Machine-learning estimates, not calculations

* HfO2 (P21/c), interstitial silicon diffusion, monoclinic, charge +2: ML-estimated r2SCAN hopping barrier for long-range diffusion 2.59 eV
* Si (Fd-3m), interstitial Sb atoms in the -1 charge state, diamond-cubic: surrogate r2SCAN rate-limiting migration barrier 0.97 eV
* HfZrO4, interstitial Mn in the +3 charge state, ordered ferroelectric: ML-predicted r2SCAN energy barrier for diffusion (excluding formation) 2.21 eV
* α-quartz SiO2, complex of substitutional Ga on the Si sublattice and substitutional P on the O sublattice: surrogate HSE06 complex binding energy with E_F at the valence band's top 5.92 eV
* wurtzite GaN (P63mc), 1NN complex of Sc on the Ga sublattice with Ta substituting for Ga: estimated HSE06 binding energy (positive if they attract) (Sc_Ga(0) + Ta_Ga(+2) → Sc_Ga–Ta_Ga(+2)) 0.17 eV
* bixbyite Y2O3, Te on O's site next to interstitial C: ML-HSE06 association energy for Te_O(0) + C_i(-2) → Te_O–C_i(-2) 0.61 eV
* α-Al2O3, complex of C at an O site and a Li_i interstitial: ML-HSE06 (remark: shallow levels aren't counted) +1/0 level relative to the VBM 3.1 eV
* zinc-blende GaAs, complex of C replacing an As atom and F in place of one As atom: ML-HSE06 (remark: shallow levels aren't counted) +1/0 ionization level above the VBM 0.96 eV
* 4H-SiC, interstitial chromium beside substitutional zinc on the carbon sublattice: ML-predicted HSE06 fixed-charge binding energy for Zn_C(0) + Cr_i(+2) → Zn_C–Cr_i(+2) 1.69 eV
* ZrO2 (P42/nmc), interstitial S atom in the -2 charge state, tetragonal: estimated HSE06 hopping barrier for long-range diffusion 1.22 eV
* wurtzite AlN (P63mc), nearest-neighbor pair of Ta substituting for Al and Ga replacing an Al atom: ML-HSE06 (remark: shallow levels aren't counted) transition level above valence band (+1/0) 4.34 eV
* Si3N4 (P63/m), Zr_int with charge +4, β-phase: estimated r2SCAN diffusion barrier 0.78 eV
* rock-salt MgO, niobium replacing a magnesium atom next to yttrium at a magnesium site: surrogate HSE06 (remark: shallow levels aren't counted) position of the 0/-1 level above the VBM 6.31 eV
* hexagonal La2O3, single Fe interstitial paired with the Te-on-O substitution at nearest-neighbour distance: ML-HSE06 (remark: shallow levels aren't counted) transition level below conduction band (+3/+2) 3.71 eV
* SnO2 (P42/mnm), migration of interstitial nitrogen, rutile, charge -1: ML-r2SCAN migration energy 1.54 eV
* beta-Ga2O3, complex of Ca substituting for Ga and an empty O lattice site at nearest-neighbour separation: estimated HSE06 equilibrium binding energy at the conduction band's bottom 0.31 eV
* rutile GeO2, Te-on-O substitution directly beside Mg occupying one Ge site: ML-estimated HSE06 (remark: shallow levels aren't counted) 0/-1 level, VBM-referenced 2.13 eV
* cuprite Cu2O, Fe at an interstitial site immediately neighbouring S at a site normally held by O: ML-predicted HSE06 binding energy (positive if they attract) (S_O(0) + Fe_i(+2) → S_O–Fe_i(+2)) 0.11 eV
* fluorite CaF2, substitutional Sr on the Ca sublattice paired with a Sr_Ca substitution: ML-predicted HSE06 pair binding energy at total charge +2 0.08 eV
* bulk 2H-WS2, Ti substituting for W beside a Ca_W substitution: ML-HSE06 binding energy at E_F = the valence band's top 0.86 eV
* zinc-blende ZnS (F-43m), first-neighbour pair formed by substitutional Li on the Zn site and Fe at an interstitial site: ML-HSE06 binding energy of the -1 complex 0.24 eV